MgAl2Se4 in R-3m | ML-r²SCAN+rVV10 | orientation-averaged linear expansion coefficient α(300 K) 8.8 ppm/°C
Fe2Pd6Cu in Fmmm | ML-r²SCAN, quasi-harmonic to first order | direction-averaged linear expansion coefficient αL(300 K) computed with the r2SCAN functional 12.9 ppm/°C
LaSc4Te6 in Cmcm | ML-r²SCAN, quasi-harmonic to first order | direction-averaged linear expansion coefficient αL(300 K) computed with the r2SCAN functional 13.9 ppm/°C
YSn2Si2 in I4/mmm | ML-DFT-r2SCAN | orientation-averaged linear expansion coefficient α(300 K) 16.2 ppm/°C
Sr2MgTeO6 in P21/c | ML-r²SCAN, quasi-harmonic to first order | direction-averaged linear expansion coefficient αL(300 K) computed with the r2SCAN functional 10.1 ppm/°C
Sr8Li3Hg3Cl15O5 in Pmma | ML-DFT-r2SCAN | orientation-averaged linear expansion coefficient α(300 K) 23.0 ppm/°C
MgTlAgHgS4 in I-42m | ML-r²SCAN, quasi-harmonic to first order | direction-averaged linear expansion coefficient αL(300 K) computed with the r2SCAN functional 4.5 ppm/°C
MoO3 in C2 | ML-r²SCAN, quasi-harmonic to first order | direction-averaged linear expansion coefficient αL(300 K) computed with the r2SCAN functional 15.8 ppm/°C
ThPa3C4 in P4/mmm | ML-r²SCAN, quasi-harmonic to first order | direction-averaged linear expansion coefficient αL(300 K) computed with the r2SCAN functional 6.9 ppm/°C
Sr8TiMnNi2O14 in P-1 | ML-r²SCAN, quasi-harmonic to first order | direction-averaged linear expansion coefficient αL(300 K) computed with the r2SCAN functional 11.5 ppm/°C
BaSr2Mg in P4mm | ML-DFT-r2SCAN | orientation-averaged linear expansion coefficient α(300 K) 20.1 ppm/°C
PtGa in P3 | ML-DFT-r2SCAN | orientation-averaged linear expansion coefficient α(300 K) 10.7 ppm/°C
SnLu2O5 in C2 | ML-DFT-r2SCAN | orientation-averaged linear expansion coefficient α(300 K) 5.1 ppm/°C
TiW in Fd-3m | ML-DFT-r2SCAN | orientation-averaged linear expansion coefficient α(300 K) 6.1 ppm/°C
AgNa2SbS4 in I-42m | ML-DFT-r2SCAN | orientation-averaged linear expansion coefficient α(300 K) 21.4 ppm/°C
C12H9N2O5PV in P21/m | ML-r²SCAN, quasi-harmonic to first order | direction-averaged linear expansion coefficient αL(300 K) computed with the r2SCAN functional 15.6 ppm/°C
Zr6Ta2HfC2N7 in P63mc | ML-r²SCAN, quasi-harmonic to first order | direction-averaged linear expansion coefficient αL(300 K) computed with the r2SCAN functional 6.1 ppm/°C
CuAg9Au2 in P-1 | ML-r²SCAN, quasi-harmonic to first order | direction-averaged linear expansion coefficient αL(300 K) computed with the r2SCAN functional 19.5 ppm/°C
Sr3HfFe28Ir in Immm | ML-r²SCAN, quasi-harmonic to first order | direction-averaged linear expansion coefficient αL(300 K) computed with the r2SCAN functional 11.7 ppm/°C
Pt3Sb in I4/mmm | ML-r²SCAN, quasi-harmonic to first order | direction-averaged linear expansion coefficient αL(300 K) computed with the r2SCAN functional 11.6 ppm/°C
KZnAl2P3 in R3m | ML-r²SCAN+rVV10, quasi-harmonic to first order | direction-averaged linear expansion coefficient αL(300 K) computed with the r2SCAN functional 10.3 ppm/°C
La2Mg15Sc2GaN4 in P-4m2 | ML-r²SCAN, quasi-harmonic to first order | direction-averaged linear expansion coefficient αL(300 K) computed with the r2SCAN functional 14.2 ppm/°C
La2Sm2MgO8 in Cccm | ML-r²SCAN, quasi-harmonic to first order | direction-averaged linear expansion coefficient αL(300 K) computed with the r2SCAN functional 9.7 ppm/°C
Ca3AlSi in Pm-3m | ML-r²SCAN, quasi-harmonic to first order | direction-averaged linear expansion coefficient αL(300 K) computed with the r2SCAN functional 15.6 ppm/°C